# Properties predicted by machine learning for possibly hypothetical materials (not first-principles results)

At the ML model of a dielectric-dependent hybrid with spin–orbit coupling level, the β-Ga2O3/β-(AlxGa1−x)2O3 (x = 0.75) interface grown on β-Ga2O3(−201) (remark: this method failed a lab check) shows a hole barrier from the first layer into the second of 0.36 eV.